# Surrogate-model predictions (not first-principles results)

When the interface of ZnTe₀.₃₁₂₅Se₀.₆₈₇₅ with Al₀.₀₆₂₅Ga₀.₉₃₇₅As₀.₃₇₅Sb₀.₆₂₅ on a (001) AlAs substrate is calculated with ML-HSE06+SOC (remark: this method failed a lab check), the band offset CBM(Al₀.₀₆₂₅Ga₀.₉₃₇₅As₀.₃₇₅Sb₀.₆₂₅) − CBM(ZnSe₀.₆₈₇₅Te₀.₃₁₂₅) is 0.0 eV.

We ran ML-HSE06 on CsDyO2 in P63/mmc and found that its formation energy per atom is -2.7 eV atom⁻¹.

We ran ML-r2SCAN+rVV10 with HSE06 band edges on Sb on Sn's site in Ba3Ca2Sn5P10 in I-42d (remark: further charges may be stable) and found that its E(+/0) - E_VBM is 1.1 eV.

When Im-3m Li(110) on Fm-3m SrS(100) is calculated with ML-r2SCAN+rVV10 (remark: this method failed a lab check), the interfacial work of separation is 0.5 J/m².